About these data: all values are estimated by a machine-learned model of the named method and are neither calculated nor measured. Some random noise has been added.

The short answer is that the ML-estimated HSE06 full dissociation energy (cost of separating the cluster into a vacancy and individual dopants, all neutral) for the vacancy-centred SeZn3V cluster in germanium is 5.3 eV.
The entry for a complex of Ta at an interstitial site and interstitial Mn at nearest-neighbour separation in SiGe (F-43m) records the ML-estimated HSE06 pair binding energy (energy of the isolated neutral defects minus that of the neutral pair) as about 0.93 eV.
For a system consisting of a layer of In(101) on a substrate of rock salt-type HfC(001) with 5.1 N atoms per square nanometre sandwiched between them (remark: this method has passed no lab check, and failed one on pairs that react), the ML-estimated r2SCAN+rVV10 relaxed work of adhesion is about 1.4 J/m2.
We consider a pair of adjacent defects in Ge comprising the As-on-Ge substitution and P on a host lattice site, for which the ML-estimated HSE06 pair stabilization energy (energy saved by combining two neutral defects into a neutral complex) is about 0.5 eV.
In this work, the film-substrate work of separation (including relaxation, with the impurity remaining on the surface where it is more stable) for the Ba(110)/B-ended VB2(0001) (aluminium diboride structure) junction incorporating 2.0 atoms/nm² of N (remark: this method has passed no lab check, and failed one on pairs that react) at the ML-estimated r2SCAN+rVV10 level is 2.5 J/m².
For Sn(100)/β-YF3-type YF3(010) with 0.83 ML of Si between film and substrate (remark: not checked against measurements), the relaxed separation work (lower of the values for leaving the impurity on the film or on the substrate) expected from ML-estimated r2SCAN is 0.1 J/m2.
[ML-estimated r2SCAN] The interfacial work of separation (both surfaces relaxed, impurity retained by the one that binds it more strongly) for the interface between W(110) and LaOBr(001) (matlockite structure) containing 10.5 S atoms per square nanometre (remark: not checked against measurements) is 0.1 J/m2.
The ML-estimated r2SCAN+rVV10 relaxed adhesion energy (work per area to split the interface, minimized over which surface keeps the impurity) for a layer of Na(110) on a substrate of ruthenium diboride-type OsB2(110) with a sheet density of 4.5e14 O atoms per cm² sandwiched between them (remark: this method has passed no lab check, and failed one on pairs that react) is 2.5 J/m².
Density functional theory with ML-estimated r2SCAN+rVV10 puts the relaxed work of adhesion for TiN(001) bonded to Ti-ended 312 MAX-type Ti3AlC2(0001) with 3.1 atoms of O per square nanometre in between (remark: this method has passed no lab check, and failed one on pairs that react) at 1.65 J/m2.
Entry for Be occupying one Si site adjacent to an extra S atom between lattice sites in SiGe (remark: all defects neutral): ML-estimated HSE06 pair binding energy = about 1.4 eV.
The ML-estimated HSE06 value of the binding energy (neutral pair relative to its separate neutral parts, positive if bound) for a single Br atom replacing As next to F at an interstitial site in zinc-blende GaAs is 1.96 eV.
Property: neutral-pair binding energy (positive when the pair is more stable than its separate neutral parts); system: monolayer MoSe2 with one Ca atom in place of a host Mo atom sitting right next to a single Bi atom replacing Mo; ML-estimated HSE06 value: 1.0 eV.
For a system consisting of W on the Ge sublattice and substitutional P on the Ge site in adjacent positions in the germanium lattice, the ML-estimated HSE06 neutral-pair binding energy is 1.9 eV.
In this work, the pair dissociation energy (energy needed to split the neutral pair into isolated neutral defects) for an interstitial Ni atom adjacent to the In-on-Ge substitution in Ge (Fd-3m) at the ML-estimated HSE06 level is about 0.9 eV.
If you need the defect-pair binding energy for GaN containing In substituting for Ga and the Br-on-N substitution as nearest neighbours (remark: all defects neutral), ML-estimated HSE06 gives 0.70 eV.
ML-estimated HSE06 puts the defect-pair binding energy (all species neutral, positive for attraction) for O at a site normally held by S and the W-on-Mo substitution side by side in bulk 2H-MoS2 at -0.09 eV.
With ML-estimated HSE06, the binding energy (cost of moving the two defects far apart, all species neutral) for Bi substituting for Ge and Mg at a site normally held by Ge side by side in SiGe, ordered as zinc blende (the real alloy is random) is 1.3 eV.
We report the ML-estimated HSE06 neutral-interstitial binding energy for the defect in Si (Fd-3m) made by adding the Hf interstitial to a single CV defect as 4.98 eV.
